Machine-learning estimates, not calculations

crystal & case & method & result \\
\hline
sapphire (aluminum oxide) & pair made of C at an interstitial site and Cl at an interstitial site & ML-predicted HSE06 hybrid DFT & complex binding energy (Cᵢ⁰ + Clᵢ¹⁻ ⇌ (Cᵢ-Clᵢ)¹⁻, isolated defects minus complex) 1.58 eV \\
zinc-blende boron nitride & pair made of Ga on the B site and H at an interstitial site & ML-HSE06 hybrid DFT & complex binding energy (Ga_B⁰ + Hᵢ¹⁺ ⇌ (Ga_B-Hᵢ)¹⁺, isolated defects minus complex) 0.45 eV \\